Estimated by a model fitted to DFT

monoclinic HfO2, nearest-neighbor pair of substitutional scandium on the hafnium sublattice and cadmium substituting for hafnium / surrogate HSE06 / binding energy for Cd_Hf(0) + Sc_Hf(0) → Cd_Hf–Sc_Hf(0) 0.74 eV
SiGe, ordered as zinc blende (the real alloy is random), Ga_Si-Mg_Ge pair / ML-predicted HSE06 / fixed-charge binding energy for Ga_Si(-1) + Mg_Ge(0) → Ga_Si–Mg_Ge(-1) 0.49 eV
α-quartz SiO2, N on O's site next to Se on O's site / ML-predicted HSE06 / energy lowering upon pairing, N_O(0) + Se_O(0) → N_O–Se_O(0) 0.36 eV
wurtzite GaN, complex of one Si atom in place of a host Ga atom and an extra Mn atom between lattice sites at nearest-neighbour separation / ML-estimated HSE06 / binding energy (attraction positive) for Si_Ga(+1) + Mn_i(+2) → Si_Ga–Mn_i(+3) -0.98 eV
cubic Y2O3 (space group Ia-3), F at an interstitial site and Se occupying one O site side by side / ML-predicted HSE06 / binding energy of the complex formed via Se_O(+2) + F_i(-1) → Se_O–F_i(+1) 1.93 eV
bixbyite In2O3, O monovacancy immediately neighbouring an interstitial K atom / estimated HSE06 / E_B (neutral) -0.03 eV
diamond (carbon), complex formed by a vanadium interstitial defect and a sodium interstitial defect / surrogate DFT-HSE06 / binding energy of the complex (Naᵢ (q = +1) + vanadiumᵢ (q = +1) -> (Naᵢ–vanadiumᵢ) (q = +2), > 0 is attractive) -0.27 eV
zinc-blende GaAs, W_Ga substitution next to the As vacancy / ML-predicted HSE06 / energy gain upon W_Ga(+1) + v_As(+1) → W_Ga–v_As(+2) 1.03 eV
baddeleyite (ZrO2), Ag_Zr-V_O pair / ML-predicted HSE06 / energy gain upon Ag_Zr(0) + v_O(+2) → Ag_Zr–v_O(+2) 1.06 eV
4H-SiC, Li_i interstitial beside a Re atom occupying a C site / ML-HSE06 / energy lowering upon pairing, Re_C(+1) + Li_i(+1) → Re_C–Li_i(+2) 0.3 eV
wurtzite ZnO (space group P63mc), substitutional yttrium on the zinc sublattice beside a Si_O substitution / surrogate HSE06 / binding energy of the +3 complex -0.61 eV
wurtzite AlN (space group P63mc), Re on Al's site next to interstitial vanadium (V, which isn't a vacancy) / ML-HSE06 / E_bind for Re_Al[−] + vanadium_i[−] ⇌ (Re_Al–vanadium_i)[2−] (energy released on pairing) 1.63 eV
2H-WS2 (space group P63/mmc), Si on the W sublattice directly beside Ni at an interstitial site / surrogate HSE06 / E_B (neutral) 1.42 eV
silicon, complex of one Ga atom in place of a host Si atom and an interstitial Cl atom at nearest-neighbour separation / ML-estimated HSE06 / binding energy with pair and constituents neutral 1.84 eV
BN (space group F-43m), Ca on the B sublattice as a nearest neighbour of the C interstitial / estimated HSE06 / binding energy (Fermi level at the valence band's top) 1.43 eV
β-Ga2O3 (space group C2/m), As on O's site next to Ti on Ga's site / estimated HSE06 / defect-pair binding energy for As_O(+3) + Ti_Ga(+1) → As_O–Ti_Ga(+4) -0.95 eV